Q: What does ML-r²SCAN give for praseodymium phosphide (PrP5) in P21/m, #11?
A: The band center of the strongest IR absorption is 376 1/cm.